Cd0.875Mg0.125Te/AlAs0.6875Sb0.3125 on AlSb(001) by ML-HSE06 with spin–orbit coupling (remark: this method failed a lab check) -> valence band step from AlAs0.6875Sb0.3125 to Cd0.875Mg0.125Te -0.16 eV
LiMgZr2TaN2O3 in P2_1/m by ML-DFT-r2SCAN -> shear modulus 121 GPa
Co2Si in P-62m by ML-r2SCAN, quasi-harmonic to first order -> αV/3 at 300 K (r2SCAN) 11.4 10⁻⁶/K
Sr12VTcO16 in Fm-3m by ML-DFT-r2SCAN -> static dielectric constant κ 17.7